# Predictions of a model fitted to DFT for real and hypothetical materials (not first-principles results)

| formula | symmetry | case | method | remark | result |
|---|---|---|---|---|---|
| Sr3Cu2O4F2 | I4/mmm | at 300 K | ML-r2SCAN meta-GGA | - | median lifetime (heat carriers) 3.31 ps |
| trigonal Pt4GaNbY10 | P3m1 | - | ML-r2SCAN meta-GGA | - | elastic constant (C13) 51 GPa |
| ScGa2AlO6 | C2/c | - | ML-r2SCAN meta-GGA | - | r2SCAN gap without the coupling 3.95 eV |
| hexagonal LaSn3At2Ir3Br15 | P63/mmc | at 300 K | ML-r²SCAN+rVV10 | - | tunnelling percent of conductivity 24.0 |
| NbIr(101) (P4/mmm)/K2Te(111) (Fm-3m) Schottky contact | - | - | ML-r²SCAN+rVV10 with HSE06 band edges | this method failed a lab check | hole barrier 2.64 eV |
| orthorhombic Bi3Sn3Ca3Ba13As12 | I212121 | - | ML-r²SCAN shifted to the HSE06 gap with spin–orbit coupling | - | onset of direct absorption at 1 per μm 0.69 eV |
| orthorhombic Fe15BaSi10 | Immm | - | ML-r2SCAN meta-GGA | - | rms Fermi velocity 1.77 ×10⁵ m/s |
| BaO(100) (Fm-3m)/ZnF2(100) (P42/mnm) heterojunction | - | - | ML-r²SCAN+rVV10 with HSE06 band edges | - | conduction offset (film less substrate) 2.32 eV |
| tetragonal Be3MgSe4 | I41/amd | - | ML-r2SCAN meta-GGA | - | highest phonon frequency 566 cm-1 |
| tetragonal Al8BaSr3 | I4/m | - | ML-r2SCAN meta-GGA | - | absorption of a small sphere in water (400 to 700 nm) 14.6 μm²/μm³ |
| SrSn2As2(0001) (R-3m)/RbLaS2(0001) (R-3m) interface | - | - | ML-r²SCAN+rVV10 | - | interface dipole 1.51 eV |
| trigonal VTaBiO6 | P-31c | - | ML-r²SCAN+U shifted to the HSE06 gap | - | refractive index at 589 nm (along c) 2.42 |
| trigonal Pd2CrTi | P312 | - | ML-r2SCAN meta-GGA | - | cohesive energy with spin-orbit coupling 4.49 eV/atom |
| orthorhombic Zn2Si | Pmc21 | - | ML-r2SCAN meta-GGA | - | reflectance (633 nm) 59.9 % |
| orthorhombic AcLi2KSb2 | Pmm2 | - | ML-r2SCAN meta-GGA | - | vibrational free energy (1000 K) -443 meV/atom |
| orthorhombic Tl2AsSe10 | P21212 | - | ML-r²SCAN+rVV10 | - | hole mass (along c) 2.70 m_e |